Estimated by a model fitted to DFT

Compound; Symmetry; System; Theory; Remark; Result
monoclinic HfO2; -; nearest-neighbor pair of an extra, interstitial Cu atom and a Cr interstitial; estimated HSE06; shallow levels aren't counted; (+5/+4) level measured from the valence band maximum 1.68 eV
zinc-blende GaSb; -; complex of a La_Ga substitution and N in place of one Sb atom; ML-HSE06; -; binding energy (Fermi level at the conduction band's bottom) 0.81 eV
GaN; P63mc; Cr migration by the interstitial mechanism, wurtzite, charge +2; ML-predicted HSE06; -; long-range migration barrier 1.51 eV
4H-SiC; -; interstitial F directly beside substitutional N on the Si site; ML-HSE06; shallow levels aren't counted; ε(-1/-2) above the valence band maximum 2.87 eV
zinc-blende GaP; -; Se on P's site next to a vacancy of P; ML-estimated HSE06; -; energy gain upon Se_P(+1) + v_P(-2) → Se_P–v_P(-1) 0.97 eV
quartz (SiO2); P3221; V_O defect with the Na_Si substitutional defect as its nearest neighbour; estimated HSE06; shallow levels aren't counted; depth of the +3/+1 level below the CBM 7.73 eV
wurtzite AlN; P63mc; La substituting for Al as a nearest neighbour of the N interstitial; ML-predicted HSE06; shallow levels aren't counted; +1/0 ionization level above the VBM 2 eV
c-silicon; -; N at an interstitial site neighboring a substitutional vanadium dopant; ML-estimated HSE06 hybrid DFT; -; binding energy for (vanadium_Si-N_i)^{+1} from vanadium_Si^{+1} + N_i^{0} (positive if bound) 0.99 eV
hexagonal La2O3; -; Ga on La's site next to interstitial Cu; surrogate HSE06; -; complex binding energy, Ga_La(0) + Cu_i(+2) → Ga_La–Cu_i(+2) 0.74 eV
beta-Ga2O3; C2/m; As-on-Ga substitution in the first coordination shell of an interstitial Mn atom; surrogate HSE06; shallow levels aren't counted; thermodynamic +5/+4 level above the valence band 0.78 eV
cubic diamond (C); -; Pd_C-O_i complex; estimated HSE06; -; binding energy associated with Pd_C(+2) + O_i(0) → Pd_C–O_i(+2) 2.42 eV
rutile GeO2; -; F atom occupying an O site next to a Ti_Ge substitution; ML-HSE06; -; fixed-charge binding energy (q = +1) 0.12 eV
SnO; P4/nmm; bismuth migration by the interstitial mechanism, tetragonal, charge +1; ML-predicted r2SCAN; -; migration barrier 0.81 eV
tetragonal SrTiO3; -; Al on Ti's site next to In on Sr's site; estimated HSE06; -; binding energy (attraction positive) for Al_Ti(+1) + In_Sr(+1) → Al_Ti–In_Sr(+2) 0.13 eV
monoclinic ZrO2; P21/c; La occupying one Zr site adjacent to C on the Zr sublattice; surrogate HSE06; -; reaction energy gain for C_Zr(+2) + La_Zr(0) → C_Zr–La_Zr(+2) 1.48 eV
Rh; Fm-3m; vacancy-mediated Bi_Rh (V_Rh partner), fcc; surrogate r2SCAN; -; migration barrier 2.06 eV
MgO; Fm-3m; complex of one Ag atom in place of a host Mg atom and the C_O substitutional defect at nearest-neighbour separation; estimated HSE06; shallow levels aren't counted; +1/0 thermodynamic level (from VBM) 2.87 eV
wurtzite BeO; -; Mo(Be) diffusing via V(Be) in charge state 0; ML-HSE06; -; kinetic barrier to long-range diffusion 2.72 eV
HfZrO4; Pc; complex of interstitial Na and the Al_Zr substitutional defect at nearest-neighbour separation, an ordered alloy; surrogate HSE06; shallow levels aren't counted; position of the 0/-1 level above the VBM 5.55 eV
2H-WS2; P63/mmc; complex of Be at a W site and a vacant S site; estimated HSE06; -; binding energy (positive if they attract) (Be_W(0) + v_S(0) → Be_W–v_S(0)) 1.5 eV
wurtzite ZnO; -; H interstitial beside substitutional Ga on the O sublattice; ML-estimated HSE06; -; binding energy for E_F pinned at mid-gap 0.09 eV
zinc-blende CdTe; F-43m; Cd vacancy beside a Si atom occupying a Cd site; ML-estimated HSE06; -; binding energy at E_F = the conduction band's bottom 0.84 eV
zinc-blende SiGe; -; Ge on Si's site next to Sb on Si's site, an ordered alloy; surrogate HSE06; -; complex binding energy, Ge_Si(0) + Sb_Si(+1) → Ge_Si–Sb_Si(+1) -0.03 eV
cubic GaAs; -; single Te atom replacing As immediately neighbouring Na substituting for Ga; ML-estimated HSE06; -; pair binding energy at total charge -1 0.86 eV